| Compound | Space group | System | Functional | Remark | Result |
|---|---|---|---|---|---|
| SrSm$_2$FeS$_5$ | I4/mcm, #140 | (110) surface | ML-r²SCAN | - | surface formation energy 0.67 J/m2 |
| 2L-CrTeI | - | - | ML-r²SCAN+rVV10 | this method failed a lab check | ideal work of separation 0.251 J/m2 |
| Cu (111) contact to PtS$_2$ monolayer | - | - | ML-r²SCAN+rVV10 | - | energy per unit area to separate the interface into unrelaxed slabs 1.34 J/m2 |
| Sr$_2$MoO(BO$_3$) | P2$_1$/c, #14 | - | ML-r²SCAN | without LO-TO splitting | highest Γ-point phonon frequency 1318 cm⁻¹ |
| Ti$_7$Rh$_2$CS$_9$ | Pnnm, #58 | - | ML-r²SCAN | - | predicted bandgap energy 0.00 eV |
| crystalline Ta$_3$Mg/a-HfO$_2$ | - | - | ML-r²SCAN | a learned potential made the glass; this method failed a lab check | gate electrode EWF 3.63 eV |
| Th$_6$Sc$_6$MoW$_2$N$_{15}$ | C2/m, #12 | neutral nitrogen-site vacancy, N-rich conditions | ML-r²SCAN | - | defect formation enthalpy ΔH$_f$ 2.43 eV |
| Sn (100)/W-terminated CuAl2-structured W$_2$B (001) interface | - | - | ML-r²SCAN+rVV10 | this method failed a lab check | work of separation W$_{sep}$ 3.17 J/m2 |
| amorphous Ga34S26Sn24Al16 oxide | - | - | ML-r²SCAN+rVV10 | a learned potential made the glass | ΔE$_{form}$ -2.09 eV atom⁻¹ |
| AgZnInS$_3$ | Cm, #8 | antisite silver on the zinc sublattice | ML-r²SCAN+rVV10 with HSE06 band edges | further charges may be stable | acceptor level (0/1−) above E$_v$ 0.33 eV |
| Y$_6$Co$_{13}$Bi | I4/mcm, #140 | (001) surface | ML-RPBE | - | E$_{ads}$ of NH$_2$ (RPBE) -0.89 eV |
| KTaO3 | R-3 | - | ML-r²SCAN | without LO-TO splitting | highest Γ-point phonon frequency 782 cm⁻¹ |